Machine-learning estimates, not calculations

When Ibam Na3AgO2(110) on F-43m InP(100) is calculated with ML-r2SCAN+rVV10, the work of separation W_sep is 1.27 J/m².
We ran ML-r2SCAN+rVV10 on NaErS₂(0001) on Ag₃AsS₄(010) and found that its work of separation W_sep is 0.4 J/m².
We ran ML-r2SCAN+rVV10 on Hf-terminated HfB₂(0001) covered by Sr(001) (remark: this method has passed no lab check, and failed one on pairs that react) and found that its work of separation W_sep is 1.67 J/m².
When NdGa₂(0001) on ZrRu(110) is calculated with ML-r2SCAN+rVV10, the work of separation W_sep is 3.22 J/m².
We ran ML-r2SCAN+rVV10 on YbHg(110) on Ca₂Nb₂O₇(110) (remark: this method failed a lab check: work of separation) and found that its work of separation W_sep is 1.41 J/m².
We ran ML-r2SCAN+rVV10 on Pnma IrSi(101) on Pnma Ni2Ge(100) and found that its work of separation W_sep is 2.93 J/m².
When TiC(100) on TbAs(100) is calculated with ML-r2SCAN+rVV10, the work of separation W_sep is 1.18 J/m².
We ran ML-r2SCAN+rVV10 on Pd₄Se(001) on TlCl(100) (remark: this method failed a lab check: work of separation) and found that its work of separation W_sep is 1.24 J/m².
We ran ML-r2SCAN+rVV10 on Ti₂GaN(0001) on Bi₃Se₄(0001) and found that its work of separation W_sep is 3.43 J/m².
We ran ML-r2SCAN+rVV10 on V₈N(100) on Dy₂O₃(110) (remark: this method failed a lab check: work of separation) and found that its work of separation W_sep is 2.51 J/m².
We ran ML-r2SCAN+rVV10 on NdCd(111) on PdCoO₂(0001) and found that its work of separation W_sep is 4.43 J/m².
We ran ML-r2SCAN+rVV10 on P-3m1 ZrSe2(0001) on C2/m Sc2Si2O7(110) and found that its work of separation W_sep is 0.32 J/m².
When VTc(111) on Bi₂Ir₂O₇(111) is calculated with ML-r2SCAN+rVV10, the work of separation W_sep is 3.79 J/m².
When Pnma IrGe(001) on R-3m Bi2Se3(0001) is calculated with ML-r2SCAN+rVV10 (remark: this method failed a lab check: work of separation), the work of separation W_sep is 0.63 J/m².
When ZrTe(10-10) on hexagonal BN(0001) is calculated with ML-r2SCAN+rVV10 (remark: this method failed a lab check: work of separation), the work of separation W_sep is 0.34 J/m².
We ran ML-r2SCAN+rVV10 on Ni₂Ge(100) on WC(11-20) and found that its work of separation W_sep is 3.63 J/m².
We ran ML-r2SCAN+rVV10 on AgGaSe₂(101) on Sr₄As₂O(110) and found that its work of separation W_sep is 1.04 J/m².
When AuSn(10-11) on PbF₂(110) is calculated with ML-r2SCAN+rVV10 (remark: this method failed a lab check: work of separation), the work of separation W_sep is 0.47 J/m².
We ran ML-r2SCAN+rVV10 on SrMg₂Bi₂(0001) on Na₃Sb(0001) and found that its work of separation W_sep is 0.68 J/m².
When InGaP₂(112) [zincblende (110)] on CdP₂(100) is calculated with ML-r2SCAN+rVV10, the work of separation W_sep is 1 J/m².
We ran ML-r2SCAN+rVV10 on Pnma TiSi(110) on I-42d CuGaS2(110) (remark: this method failed a lab check: work of separation) and found that its work of separation W_sep is 1.56 J/m².
When Pm-3m PdCu3(111) on P6/mmm YCu5(0001) is calculated with ML-r2SCAN+rVV10, the work of separation W_sep is 3.63 J/m².
We ran ML-r2SCAN+rVV10 on I4/mcm KN3(112) on R-3m B6O(10-11) and found that its work of separation W_sep is 1.61 J/m².
We ran ML-r2SCAN+rVV10 on Ti₄O₅(100) on CaS(100) (remark: this method failed a lab check: work of separation) and found that its work of separation W_sep is 0.99 J/m².
When I4/mmm Rb2CaH4(001) on F-43m Li2AgSb(110) is calculated with ML-r2SCAN+rVV10, the work of separation W_sep is 0.52 J/m².
When Ti₅Si₄(100) on Cu₂O(110) is calculated with ML-r2SCAN+rVV10 (remark: this method failed a lab check: work of separation), the work of separation W_sep is 3.41 J/m².
When tetragonal PbTiO₃(210) on BaZrN₂(001) is calculated with ML-r2SCAN+rVV10, the work of separation W_sep is 1.76 J/m².
We ran ML-r2SCAN+rVV10 on Pm-3m Ti3AlN(100) on P4/nmm PrOI(001) (remark: this method failed a lab check: work of separation) and found that its work of separation W_sep is 0.61 J/m².
We ran ML-r2SCAN+rVV10 on TbHg(110) on Pd(111) and found that its work of separation W_sep is 3.76 J/m².
We ran ML-r2SCAN+rVV10 on P63/mmc Tm(0001) on P42/nmc ZrO2(101) (remark: this method failed a lab check: work of separation) and found that its work of separation W_sep is 2.48 J/m².
When Ti₃AlC₂(0001) on ZrGeTe₄(010) is calculated with ML-r2SCAN+rVV10 (remark: this method failed a lab check: work of separation), the work of separation W_sep is 2.5 J/m².
When 4H-structured SiC(10−10) covered by Ga(010) is calculated with ML-r2SCAN+rVV10 (remark: this method failed its lab check), the work of separation W_sep is 2.88 J/m².